According to ML-r²SCAN, Sc3InPo6 [Cmc2_1, #36] (temperature: 300) has a mean lattice thermal conductivity with one isotope of each element at 300 K by the Boltzmann equation in r2SCAN of 0.76 W/(m K). At the ML-r2SCAN with hybrid band edges level, the interface between amorphous Ta0.6Si0.4O2.3 and Ga2AsSb (remark: a learned potential made the glass; this method failed a lab check) shows an electron barrier of 1.87 eV.